About these data: all values are estimated by a machine-learned model of the named method and are neither calculated nor measured. Some random noise has been added.

ML-r2SCAN film-substrate work of separation (including relaxation, with the impurity remaining on the surface where it is more stable) for the Al(001)/C49-type TiSi2(001) stack with H at an areal density of 5.3 nm^-2 between the layers (remark: not checked against measurements): 1.6 J/m2.
Estimated work of separation (relaxed separated slabs minus the joined interface, per unit area, with the impurity on its preferred side) for NiAl(110) on N-ended ε-TaN-type TaN(11-21) with a sheet density of 1.3e15 H atoms per cm² where the two meet (remark: this method has passed no lab check, and failed one on pairs that react) (ML-r2SCAN+rVV10): 1.56 J/m2.
When the Fe(110)/Sn-ended Zr2SnC(0001) (211 MAX structure) interface with 4.4 Ti atoms per square nanometre (remark: this method has passed no lab check, and failed one on pairs that react) is treated with ML-r2SCAN+rVV10, the relaxed separation work (lower of the values for leaving the impurity on the film or on the substrate) is 2.7 J/m2.
The relaxed separation work obtained with ML-r2SCAN+rVV10 for Ru(0001) on HfO2(001) (tetragonal zirconia structure) with a sheet density of 2.6e14 Si atoms per cm² where the two meet (remark: this method failed a lab check: a work of adhesion's change between two substrates) is 1.34 J/m2.
At the ML-r2SCAN level, the relaxed work of separation (impurity left on the energetically preferred surface) for the TiAl(101)/polar orthorhombic hafnia-type HfO2(110) stack with 8.2 atoms/nm² of Mn between the layers (remark: not checked against measurements) is 1.6 J/m².
